Surrogate-model predictions

{"compound": "Pm-3m SrTl(110)/Pa-3 MgTe₂(110) interface", "method": "ML-r2SCAN+rVV10", "remark": "this method failed a lab check: work of separation", "work of separation [J/m²]": 1.64}
{"compound": "Fm-3m Ni(111)/P-31m Li₂ZrF₆(10-11) interface", "method": "ML-r2SCAN+rVV10", "remark": "this method failed a lab check: work of separation", "work of separation [J/m²]": 0.37}
{"compound": "Im-3m Ta(100)/I4/mcm Nb₅Si₃(100) interface", "method": "ML-r2SCAN+rVV10", "work of separation [J/m²]": 4.44}
{"compound": "P6₃/mmc Cd(0001)/I4/mmm In(101) interface", "method": "ML-r2SCAN+rVV10", "work of separation [J/m²]": 0.88}
{"compound": "Pmc2₁ InGaN₂(100) [wurtzite (11-20)]/P2₁3 RuSi(110) interface", "method": "ML-r2SCAN+rVV10", "work of separation [J/m²]": 2.71}
{"compound": "Fd-3m YNi₂(100)/I4/mcm Ba₃SiO₅(001) interface", "method": "ML-r2SCAN+rVV10", "remark": "this method failed a lab check: work of separation", "work of separation [J/m²]": 2.02}
{"compound": "Pt₃Sn(111)/PbWO₄(101)", "method": "ML-r2SCAN+rVV10", "remark": "this method failed a lab check: a work of adhesion's change between two substrates", "work of separation [J/m²]": 0.75}
{"compound": "Im-3m Fe(110) on Pm-3m Mg3NF3(100)", "method": "ML-r2SCAN+rVV10", "remark": "this method failed a lab check: work of separation", "work of separation [J/m²]": 1.31}
{"compound": "Pm-3m Ti₃InN(110)/P6₃/mmc SrCuAs(10-12) interface", "method": "ML-r2SCAN+rVV10", "remark": "this method failed a lab check: work of separation", "work of separation [J/m²]": 2.37}
{"compound": "Pmmn Cu₃Sn(001)/P-3m1 La₂O₂Se(0001) interface", "method": "ML-r2SCAN+rVV10", "remark": "this method failed a lab check: work of separation", "work of separation [J/m²]": 0.62}
{"compound": "R3m NiS(11-20)/P6/mmm ZrB₂(11-20) interface", "method": "ML-r2SCAN+rVV10", "work of separation [J/m²]": 2.81}
{"compound": "Pm-3m AuZn(110) on Pnma Ni2Si(100)", "method": "ML-r2SCAN+rVV10", "work of separation [J/m²]": 3.01}
{"compound": "Fm-3m Ac(100) on I4/mmm Sr2TiO4(110)", "method": "ML-r2SCAN+rVV10", "remark": "this method failed a lab check: work of separation", "work of separation [J/m²]": 1.24}
{"compound": "Cmmm Ta₅B₆(010)/Pnnm CuSe₂(101) interface", "method": "ML-r2SCAN+rVV10", "work of separation [J/m²]": 2.26}
{"compound": "Pnma MoGe2(100) on F-43m ZnTe(100)", "method": "ML-r2SCAN+rVV10", "remark": "this method failed a lab check: work of separation", "work of separation [J/m²]": 0.97}
{"compound": "I4/mcm CuAl2(211) on Fm-3m ThSe(100)", "method": "ML-r2SCAN+rVV10", "work of separation [J/m²]": 1.69}
{"compound": "I4/mmm Pa(101) on P63mc AlN(11-20)", "method": "ML-r2SCAN+rVV10", "remark": "this method failed a lab check: work of separation", "work of separation [J/m²]": 3.13}
{"compound": "Pm-3m TiTc(100) on Im-3m W(100)", "method": "ML-r2SCAN+rVV10", "work of separation [J/m²]": 8.88}
{"compound": "P6₃/mmc Ru(10-10)/Pbca ZnAs(001) interface", "method": "ML-r2SCAN+rVV10", "remark": "this method failed a lab check: work of separation", "work of separation [J/m²]": 2.94}
{"compound": "R3m NiS(11-20)/F-43m BN(110) interface", "method": "ML-r2SCAN+rVV10", "remark": "this method failed a lab check: work of separation", "work of separation [J/m²]": 0.39}
{"compound": "Fm-3m Ni(100) on P6422 TaSi2(10-10)", "method": "ML-r2SCAN+rVV10", "work of separation [J/m²]": 4.44}
{"compound": "Im-3m Ta(110)/P4/n SrBr₂(100) interface", "method": "ML-r2SCAN+rVV10", "remark": "this method failed a lab check: work of separation", "work of separation [J/m²]": 0.83}
{"compound": "R-3m As(0001)/P6₃/mmc Dy(0001) interface", "method": "ML-r2SCAN+rVV10", "work of separation [J/m²]": 2.02}
{"compound": "Pmna PdP₂O₆(010)/P4/nmm LaSF(001) interface", "method": "ML-r2SCAN+rVV10", "work of separation [J/m²]": 0.63}